Estimates for ideal, clean interfaces

Formula; Theory; Remark; Result
Fm-3m Fe3Al(100) on F-43m BeTe(110); ML-estimated r2SCAN+rVV10; this method failed a lab check: work of separation; work of separation (WoS) 1.5 J/m²
Ru5Si3(010)/InSe(0001) [P63/mmc] junction; ML-estimated r2SCAN+rVV10; this method failed a lab check: work of separation; work of separation (WoS) 0.8 J/m²
AlO2H(100)/NdOCl(001) junction; ML-estimated r2SCAN+rVV10; -; work of separation (WoS) 0.3 J/m²
ZrSi2(010)/Cu2ZnSnS4(001) junction; ML-estimated r2SCAN+rVV10; this method failed a lab check: work of separation; work of separation (WoS) 2.5 J/m²
ZnAl2O4(110)/Ba3As2O8(01-12) junction; ML-estimated r2SCAN+rVV10; -; work of separation (WoS) 1.7 J/m²
CuS(0001)/Nb2B3(010) junction; ML-estimated r2SCAN+rVV10; -; work of separation (WoS) 3.6 J/m²
ScB2(10-11)/FePt(101) junction; ML-estimated r2SCAN+rVV10; -; work of separation (WoS) 3.9 J/m²
Mo(110)/YSi(010) junction; ML-estimated r2SCAN+rVV10; -; work of separation (WoS) 2.6 J/m²
Hf2S(10-12)/Ti4O5(001) junction; ML-estimated r2SCAN+rVV10; -; work of separation (WoS) 2.6 J/m²
Im-3m Cr(100) on Im-3m Ta(100); ML-estimated r2SCAN+rVV10; -; work of separation (WoS) 3.5 J/m²
LiTa3O8(110)/ferroelectric orthorhombic ZrO2(110) junction; ML-estimated r2SCAN+rVV10; -; work of separation (WoS) 1.1 J/m²
ThN(100)/HgIn(01-12) junction; ML-estimated r2SCAN+rVV10; -; work of separation (WoS) 1.7 J/m²
LaNi2(110)/TiC(100) junction; ML-estimated r2SCAN+rVV10; -; work of separation (WoS) 2.8 J/m²
Cu3Sn(001)/Co2B(110) junction; ML-estimated r2SCAN+rVV10; -; work of separation (WoS) 3.4 J/m²
P4/nmm LaOCl(001) on R-3m NaErS2(10-14); ML-estimated r2SCAN+rVV10; -; work of separation (WoS) 0.6 J/m²
R-3m YOF(0001) on P4bm Ba2TiSi2O8(110); ML-estimated r2SCAN+rVV10; -; work of separation (WoS) 0.8 J/m²
Na(110) on W2B(101) (CuAl2 structure); ML-estimated r2SCAN+rVV10; this method has passed no lab check, and failed one on pairs that react; interfacial cleavage energy 1.5 J/m²
LaS(100)/Cu2O(110) junction; ML-estimated r2SCAN+rVV10; this method failed a lab check: work of separation; work of separation (WoS) 1.9 J/m²
Pt2Ge(10-10)/Pt2Si(101) junction; ML-estimated r2SCAN+rVV10; -; work of separation (WoS) 2.9 J/m²
Ni(111) deposited on diamond-type C(110); ML-estimated r2SCAN+rVV10; this method failed its lab check; interfacial cleavage energy 4.6 J/m²
P-62m TaN(10-11) on R-3m KLaO2(10-14); ML-estimated r2SCAN+rVV10; this method failed a lab check: work of separation; work of separation (WoS) 1.2 J/m²
WC(10-11)/Ag2O3(010) junction; ML-estimated r2SCAN+rVV10; this method failed a lab check: work of separation; work of separation (WoS) 7.8 J/m²
B(01-12)/AlF3(01-12) junction; ML-estimated r2SCAN+rVV10; -; work of separation (WoS) 1.9 J/m²
PdSi(111)/LaZn5(10-10) junction; ML-estimated r2SCAN+rVV10; -; work of separation (WoS) 2.9 J/m²
SrMg(111)/Ca(111) junction; ML-estimated r2SCAN+rVV10; -; work of separation (WoS) 1.1 J/m²
PtSi(100)/ScB2(10-11) junction; ML-estimated r2SCAN+rVV10; -; work of separation (WoS) 3.1 J/m²
Pnma Ni2Ge(001) on I-42d SiO2(100); ML-estimated r2SCAN+rVV10; this method failed a lab check: work of separation; work of separation (WoS) 2.2 J/m²
SrNbO3(010)/ZnGa2O4(100) junction; ML-estimated r2SCAN+rVV10; this method failed a lab check: work of separation; work of separation (WoS) 3.3 J/m²
SrTl(100)/ScGe(001) junction; ML-estimated r2SCAN+rVV10; -; work of separation (WoS) 1.4 J/m²
Im-3m Ta(110) on P42/mnm NiF2(100); ML-estimated r2SCAN+rVV10; this method failed a lab check: work of separation; work of separation (WoS) 1.3 J/m²
La(001) on B-ended YB2(0001) (aluminium diboride structure); ML-estimated r2SCAN+rVV10; this method has passed no lab check, and failed one on pairs that react; interfacial cleavage energy 4.5 J/m²
Pm-3m PdCu3(111) on Fm-3m Pb(100); ML-estimated r2SCAN+rVV10; -; work of separation (WoS) 1.9 J/m²